Machine-learning estimates, not calculations

Compound & Space group & Case & Method & Remark & Transition level above valence band (+7/+5) [eV] \\
\hline
rutile tin dioxide & No. 136 & C substitutional on O complexed with Na at an interstitial site & ML-predicted HSE06 & shallow levels aren't counted & 0.88 \\